Surrogate-model predictions

When P$_{i}$ migration in 4H-carborundum (space group P6$_{3}$mc, #186) (2+ charge state) is calculated with ML-predicted DFT (r2SCAN), the migration barrier is 1.67 eV.